Crystal  Symmetry  System  Method  Remark  Result
Cu2SiO3  Cmc21  Ni on Cu's site  ML-r2SCAN with HSE06 band edges  further charges may be stable  transition level ε(0/-1) measured down from the CBM 0.2 eV
MnFe3Ag4  P4/mmm  -  ML-r²SCAN  -  imaginary part of the interband dielectric function at 2 eV 13